Compound & Space group & Functional & Lowest principal unscreened plasma frequency [eV] \\
\hline
HfThNb3Si10 & Pmm2 & ML-r²SCAN & 2.16 \\
Sr3Mg3Ga8 & Immm & ML-r²SCAN & 3.04 \\
ScPd4Ga2Ni & R-3m & ML-r²SCAN & 3.88 \\
Y3MgAl2Ga10Ir8 & P-4 & ML-r²SCAN & 2.20 \\
Y3PdPt2In3 & P-3 & ML-r²SCAN & 3.05 \\
Ba3Be2Bi4 & C2/m & ML-r²SCAN+rVV10 & 0.73 \\
La5Ag4Au & P4/mmm & ML-r²SCAN & 4.27 \\
LaMgGe4 & C2/m & ML-r²SCAN & 2.30 \\
Al13Fe3Ir2Au & P4 & ML-r²SCAN & 1.52 \\
LaNiPdSi2 & P4/nmm & ML-r²SCAN & 3.00 \\
Cu6AgPd & P4/mmm & ML-r²SCAN & 6.91 \\
La4Pd3Au & C2 & ML-r²SCAN & 2.91 \\
Sn3Ge3Pt & P-421m & ML-r²SCAN & 1.83 \\
BaZnMn3 & I-4m2 & ML-r²SCAN & 1.65 \\
ScHfTi & Cmcm & ML-r²SCAN & 2.24 \\
La8PdAg2 & C2/m & ML-r²SCAN & 2.12 \\
FeGa2Sn & P-4 & ML-r²SCAN & 2.08 \\
CuTa4Se6S2 & C2/m & ML-r²SCAN+rVV10 & 1.08 \\
Sr3Zr11 & Immm & ML-r²SCAN & 1.60 \\
Rb2NbFe3O12 & R-3m & ML-r²SCAN & 0.82 \\
Sc4AlZn3 & Pmm2 & ML-r²SCAN & 2.44 \\
SrCuIn4Al2 & R-3m & ML-r²SCAN & 3.11 \\
SrAu2Sn & I-4m2 & ML-r²SCAN & 3.59 \\
Sr3Cu2Ga7 & R-3m & ML-r²SCAN & 4.49 \\
Ba2CoAgN & P4/mmm & ML-r²SCAN & 2.59 \\
Ta4Mn & C2/m & ML-r²SCAN & 4.63 \\
Sr2Ag6GaZn & C2/m & ML-r²SCAN & 3.47 \\
LaYPt4Si4 & I4/mmm & ML-r²SCAN & 3.73 \\
Zr8Ge2C7 & R-3m & ML-r²SCAN & 2.05 \\
LaMgAl4 & F-43m & ML-r²SCAN & 3.87 \\
HfNbSi & Pnma & ML-r²SCAN & 2.67 \\
Cd3Ag2Te16Pd3 & C2/m & ML-r²SCAN+rVV10 & 1.93 \\